C2H14F4O5SeHf [P-1, triclinic]
functional: ML-r2SCAN+rVV10
effective hole mass for density of states calculations: 11.2 mₑ

tellurium [R-3, rhombohedral], N_Te defect
functional: ML-HSE06
remark: further charges may be stable
trap depth E_c − E_t (0/-1): 0.82 eV